Estimates, from a fitted model

For each compound: ML-estimated thermal conductivity κ [W/(m K)]; ML-estimated energy of formation [eV/atom]
Na₃ZnSbSe₄ | 0.64, -0.90
Sr₂CO₄ (R-3) | 2.4, -2.79
HfMoO₅ | 3.1, -2.71
Sr₃Sb₂Ge₃Se₁₂ | 0.63, -0.90
ordered MgSe₀.₁₂₅S₀.₈₇₅ | 3.8, -1.71
Na₀.₅Cu₁.₃S | 2.8, -0.56
BaMg(SiO3)2 | 2.5, -3.32
Mg₂Ge₀.₂₂Si₀.₇₈ | 4.1, -0.26
IF | 1.2, -0.87
Rb₃Bi₂I₆Cl₃ | 0.24, -1.15
Cd₂Ge | 12, 0.01
Sr0.96Mg0.04CO3 | 1.2, -2.55
KEr(CrO₄)₂ | 3.2, -2.34
Ru₅Pb₂O₁₂ | 3.9, -1.13
Mg₃Tl₃SnBr₅Cl₆ | 0.37, -1.50
LuBH₅P₂NO₉ | 1.4, -2.11